Estimates for ideal, clean interfaces

hexagonal ZrNi₃(0001) on a fcc Au(110) substrate | surrogate r²SCAN+rVV10 | interfacial work of separation: 3.16 J/m²